Task: estimate the ML-DFT-r2SCAN result for Au6Mg8Al in R-3.
Answer: shear modulus 34.1 GPa

Q: What does ML-r²SCAN+rVV10 with HSE06 band edges give for the NiAl(110)/single-layer α-In2Se3 (octahedral In down) contact (remark: this method failed a lab check)?
A: The electron barrier is -0.15 eV.